Estimates, from a fitted model

Columns: ML-estimated electron affinity [eV]; ML-estimated melting point [kelvins]; ML-estimated Debye temperature Θ_D [K]
Te0.69Se0.31 | 4.69 653 150
GeO | 3.72 1023 380
Tb4S3N2 | 3.03 2043 290
Rb3As0.1Sb0.9 | 1.34 945 130
MgGeAs2 | 3.84 1056 300
Rb0.2Cs0.8CeSe2 (R-3m) | 2.53 1622 180
Si0.8Sn0.2Se2 | 4.01 925 170
Na2ZnGeSe4 | 3.85 1003 210
Sr1.13Ge0.87N2 | 1.08 1707 400
In0.95Mg0.05P | 4.64 1267 300
CaTa2N4 | 2.83 2170 490
Zn1.31Sn0.69O2 | 3.31 1265 310